Estimated by a model fitted to DFT

monoclinic hafnium oxide, Hf-K pair (Hf_i–K_i) | ML-predicted HSE (remark: shallow levels aren't counted) | (+/0) donor level above the valence band: 4.98 eV